According to ML-r²SCAN with HSE06's shift, amorphous Ag85Ni8B7 oxide (remark: a learned potential made the glass; this method failed a lab check) has an estimated optical band gap Eg from the Tauc plot of 1.93 eV.
According to ML-r²SCAN with HSE06's shift, Sn23Si52Se25 glass (at.%) (remark: a learned potential made the glass; this method failed a lab check) has an estimated optical band gap Eg from the Tauc plot of 0.83 eV.
At the ML-r²SCAN with HSE06's shift level, (SiO2)0.802(Y2O3)0.162(P2O5)0.036 glass (remark: a learned potential made the glass; this method failed a lab check) shows an estimated optical band gap Eg from the Tauc plot of 6.67 eV.
At the ML-r²SCAN with HSE06's shift level, amorphous Si5Te71S24 (remark: a learned potential made the glass; this method failed a lab check) shows an estimated optical band gap Eg from the Tauc plot of 0.60 eV.
At the ML-r²SCAN with HSE06's shift level, Si0.93La0.07O0.57N0.93 glass (remark: a learned potential made the glass; this method failed a lab check) shows an estimated optical band gap Eg from the Tauc plot of 4.84 eV.
At the ML-r²SCAN with HSE06's shift level, amorphous Hf71Y15Al14 oxide (remark: a learned potential made the glass; this method failed a lab check) shows an estimated optical band gap Eg from the Tauc plot of 5.55 eV.
According to ML-r²SCAN with HSE06's shift, amorphous Sn24Te51Se25 (remark: a learned potential made the glass; this method failed a lab check) has an estimated optical band gap Eg from the Tauc plot of 0.52 eV.
According to ML-r²SCAN with HSE06's shift, Ge41P7Te22Se30 glass (at.%) (remark: a learned potential made the glass; this method failed a lab check) has an estimated optical band gap Eg from the Tauc plot of 0.65 eV.
According to ML-r²SCAN with HSE06's shift, amorphous Hf62Si25Al13 oxide (remark: a learned potential made the glass; this method failed a lab check) has an estimated optical band gap Eg from the Tauc plot of 5.77 eV.
At the ML-r²SCAN with HSE06's shift level, amorphous Si86Y14 oxynitride with 24% N (remark: a learned potential made the glass; this method failed a lab check) shows an estimated optical band gap Eg from the Tauc plot of 5.32 eV.
According to ML-r²SCAN with HSE06's shift, Al0.37Hf0.36Si0.27O0.301N1.009 glass (remark: a learned potential made the glass; this method failed a lab check) has an estimated optical band gap Eg from the Tauc plot of 3.63 eV.
According to ML-r²SCAN with HSE06's shift, amorphous In79Sn11Co10 oxide (remark: a learned potential made the glass; this method failed a lab check) has an estimated optical band gap Eg from the Tauc plot of 2.12 eV.
At the ML-r²SCAN with HSE06's shift level, amorphous Y83La9Ba8 oxide (remark: a learned potential made the glass; this method failed a lab check) shows an estimated optical band gap Eg from the Tauc plot of 5.07 eV.
At the ML-r²SCAN with HSE06's shift level, amorphous Hf71Ba20Al9 oxide (remark: a learned potential made the glass; this method failed a lab check) shows an estimated optical band gap Eg from the Tauc plot of 5.54 eV.
At the ML-r²SCAN with HSE06's shift level, Hf0.58Al0.23Si0.13Zr0.06O0.754N0.754 glass (remark: a learned potential made the glass; this method failed a lab check) shows an estimated optical band gap Eg from the Tauc plot of 3.53 eV.
According to ML-r²SCAN with HSE06's shift, amorphous Nb49Fe31La20 oxide (remark: a learned potential made the glass; this method failed a lab check) has an estimated optical band gap Eg from the Tauc plot of 4.14 eV.